Crystal, Symmetry, System, Method, Remark, Result
trigonal AlGeP, "P3m1, no. 156", O substituting for P, ML-DD-RSH-CAM, further charges may be stable, ε(0/+) − Ev 0.40 eV
tetragonal diberyllium boride, "I4₁/amd, no. 141", -, ML-r2SCAN, -, bulk modulus K 163 GPa
monoclinic Sn(OH)Br, "P2₁/c, no. 14", -, ML-r2SCAN+rVV10, -, bulk modulus K 17.6 GPa
"In₀.₈₇₅Al₀.₁₂₅As₀.₈₇₅Sb₀.₁₂₅/MgS₀.₂₅Se₀.₇₅ heterostructure, strained to InP (001)", -, -, ML-HSE06 with spin–orbit coupling, this method failed a lab check, CBM of MgS₀.₂₅Se₀.₇₅ relative to In₀.₈₇₅Al₀.₁₂₅As₀.₈₇₅Sb₀.₁₂₅ 1.01 eV
"In₀.₄₃₇₅Ga₀.₅₆₂₅As₀.₆₂₅P₀.₃₇₅/In₀.₃₁₂₅Al₀.₁₈₇₅Ga₀.₅P heterostructure, strained to Si₀.₇₅Ge₀.₂₅ (001)", -, -, ML-HSE06 with spin–orbit coupling, this method failed a lab check, VBM of In₀.₄₃₇₅Ga₀.₅₆₂₅As₀.₆₂₅P₀.₃₇₅ relative to In₀.₃₁₂₅Al₀.₁₈₇₅Ga₀.₅P 0.58 eV
(121)-oriented orthorhombic NbAsO₃ surface, "Immm, no. 71", -, ML-r2SCAN+rVV10, -, vacuum work function 4.56 eV
Ba2Ca4Ti3O10S2, Cmce, -, ML-r2SCAN, -, electronic dielectric permittivity εel (r2SCAN meta-GGA) 4.74
amorphous Ga16As7Te65Se12, -, -, ML-r2SCAN+D3, a learned potential made the glass, energy of formation (E_form) -0.09 eV/atom